ScTaMnO₆ (space group P4₂nm) by ML-r2SCAN -> mh 2.00 m_0
CuIn₂Se₄ (space group I4̄) by ML-r2SCAN+rVV10 -> predicted energy gap 0.00 eV
V₆Ge₅I₂₆ (space group P4̄m2) by ML-HSE06 -> predicted energy gap 1.22 eV
Cu₃Au(111) [Pm3̄m]/BaSi₂O₅(100) [Pnma] by ML-r2SCAN+rVV10 with HSE06 band edges (remark: this method failed a lab check) -> n-SBH 4.30 eV
crystalline Rh₃Hf/amorphous Al₂O₃ by ML-r2SCAN (remark: a learned potential made the glass; this method failed a lab check) -> effective workfunction Φ_eff 4.54 eV
Hg₀.₅₆₂₅Zn₀.₄₃₇₅S₀.₅Se₀.₅/Zn₀.₅Hg₀.₅S on GaAs(110) by ML-HSE06 + SOC (remark: this method failed a lab check) -> conduction-band offset (second layer minus the first layer) 0.13 eV
K₅AuO₂Br₂ (space group Pbam) by ML-HSE06 -> predicted energy gap 3.37 eV
crystalline Cd3Os on amorphous ZrO2 by ML-r2SCAN (remark: a learned potential made the glass; this method failed a lab check) -> effective workfunction Φ_eff 3.97 eV
In₀.₅Ga₀.₅As₀.₁₂₅Sb₀.₈₇₅/AlSb on GaAs(110) by ML-HSE06 + SOC (remark: this method failed a lab check) -> valence-band offset (first layer minus the second layer) 0.54 eV
Im-3m Na(110) on Fm-3m CaO(100) by ML-r2SCAN+rVV10 with HSE06 band edges (remark: this method failed a lab check) -> n-SBH 1.69 eV
Ba(O₂)₅ (112) (space group P4/mcc), from the bulk band edges by ML-HSE06 -> ionization energy 6.42 eV
amorphous Al52Ga48 oxynitride with 40% N by ML-r2SCAN (remark: a learned potential made the glass) -> energy of formation per atom -1.99 eV atom⁻¹
La₂O₂Te(101) [I4/mmm] with a La₂O₃(011̄1) [P3̄m1] overlayer by ML-r2SCAN+rVV10 with HSE06 band edges -> valence-band offset (film minus the substrate) -2.46 eV
Cu₁₂NiO₂₀ (space group C2) by ML-r2SCAN+U -> predicted energy gap 0.25 eV
Ti₆Sn₄Bi₃Ir₂O₇ (001) (space group I4/mmm) by ML-r2SCAN -> E_surf 0.16 J m-2
GaAs0.0625P0.9375/In0.125Al0.125Ga0.75P on GaAs(001) by ML-HSE06 + SOC (remark: this method failed a lab check) -> valence-band offset (first layer minus the second layer) 0.15 eV
CaZn2WN4 (space group Pmn21) by ML-r2SCAN (remark: without LO-TO splitting) -> highest Γ-point phonon frequency 906 cm⁻¹
calcium dicarbide (space group I4/mmm), C-site P, under the most favorable growth conditions for the defect by ML-r2SCAN with HSE06 band edges (remark: further charges may be stable) -> formation energy (EF = Eg/2) 1.12 eV
Mg₄ZrCuO₇ (space group Pmma) by ML-r2SCAN -> static εr 16.8
Sc3Mn3V6In3Bi2 (space group C2) by ML-r2SCAN -> elastic shear modulus 43.7 GPa
Mn2VSbO6 (space group Pnma), (230) surface, from the bulk band edges by ML-HSE06 -> ionization energy 6.12 eV
NaSr₂AlSb₂Te (space group P2/m) by ML-r2SCAN -> r2SCAN electronic dielectric constant 7.56
TaB₂(0001) [P6/mmm]/GaAs(100) [F4̄3m] by ML-r2SCAN+rVV10 (remark: this method failed a lab check) -> work of separation 3.40 J m-2
Ca₃MnO₄ (space group Pm3̄m) by ML-r2SCAN (remark: without LO-TO splitting) -> highest Γ-point phonon frequency 419 cm⁻¹